Estimated by a model fitted to DFT

estimated r2SCAN+rVV10 gives the V$_{3}$B$_{4}$(112)/PaN(100) interface an interface separation energy of 2.54 J/m2.
estimated r2SCAN+rVV10 predicts that the GdSb(100)/ScSi(010) interface has an interface separation energy of 1.51 J/m2.